These calculated values have been blurred a little, so none is exact.

Result for C on O's site next to Nb on Hf's site in monoclinic HfO2 (P21/c), approximate hybrid DFT (HSE06) level, Ec − ε(−3/−2): -0.03 eV.
Density functional theory with approximate hybrid DFT (HSE06) puts the Ec − ε(−1/+1) for Fe on Ti's site in tetragonal SrTiO3 (I4/mcm) (remark: sensitive to the host's soft mode; the perfect host can distort, which the reference lacks) at about 2.54 eV.
Based on approximate hybrid DFT (HSE06), the Ec − ε(0/+1) for a Sr substitutional on La adjacent to a Sr substitutional on La (Sr_La–Sr_La) in hexagonal lanthana (remark: the host may rearrange around Sr_La–Sr_La(+1); a lower state of Sr_La–Sr_La(+1) may be missing; the host may rearrange around Sr_La–Sr_La(0)) is estimated at about 4.6 eV.
In this work, the Ec − ε(−3/−2) for a Ca substitutional on Hf adjacent to a Si substitutional on Hf (Ca_Hf–Si_Hf) in monoclinic hafnia (remark: some electrons of Ca_Hf–Si_Hf(-3) may be the host's own) at the approximate hybrid DFT (HSE06) level is 0.67 eV.
System: an Al substitutional on Hf adjacent to an Y substitutional on Hf (Al_Hf–Y_Hf) in ferroelectric orthorhombic hafnia (remark: the host may rearrange around Al_Hf–Y_Hf(+1)); functional: approximate hybrid DFT (HSE06); Ec − ε(0/+1): 5.70 eV.
Modelling a C substitutional on O adjacent to a C substitutional on O (C_O–C_O) in polar orthorhombic hafnia (Pca21, #29) (remark: the host may rearrange around C_O–C_O(+8); C_O–C_O(+8) may not be converged; the host may rearrange around C_O–C_O(+6); C_O–C_O(+6) may not be converged; a level of C_O–C_O may be missing) with approximate hybrid DFT (HSE06), one finds that the Ec − ε(+6/+8) is 4.67 eV.
In this work, the Ec − ε(−2/+1) for a P substitutional on Te adjacent to a P substitutional on Te (P_Te–P_Te) in sphalerite-type cadmium telluride (remark: a lower state of P_Te–P_Te(+1) may be missing) at the approximate hybrid DFT (HSE06) level is about 0.95 eV.
Modelling a vacancy of Si next to interstitial H in ZrSiO4 (I41/amd) (remark: the host may rearrange around v_Si–H_i(+1); the host may rearrange around v_Si–H_i(0)) with approximate hybrid DFT (HSE06), one finds that the Ec − ε(0/+1) is 4.22 eV.
The approximate hybrid DFT (HSE06) data give the Ec − ε(−1/0) for B on Si's site next to interstitial C in diamond cubic Si (Fd-3m) as -0.01 eV.
Evaluating the Ec − ε(−1/+5) for a C substitutional on O adjacent to a F substitutional on O (C_O–F_O) in monoclinic zirconium dioxide with approximate hybrid DFT (HSE06) gives 2.4 eV.
For a Nb substitutional on Sn adjacent to a missing O atom (Nb_Sn–v_O) in rutile tin dioxide (P42/mnm, #136), the Ec − ε(+1/+3) expected from approximate hybrid DFT (HSE06) is about 0.7 eV.
As for a N substitutional on O adjacent to an Y substitutional on Ti (N_O–Y_Ti) in anatase (titanium dioxide), the Ec − ε(−2/+1) with approximate hybrid DFT (HSE06) comes out at 1.05 eV.
Note that the approximate hybrid DFT (HSE06) Ec − ε(+2/+3) for a Hf substitutional on Si adjacent to a N substitutional on O (Hf_Si–N_O) in quartz (silica) (P3221, #154) (remark: Hf_Si–N_O(+3) may not be converged) is about 7.87 eV.
